# Predictions of a model fitted to DFT (not first-principles results)

We ran ML-DFT-r2SCAN on sodium closo-dodecaborate (Fm-3) and found that its me* is 0.57 mₑ.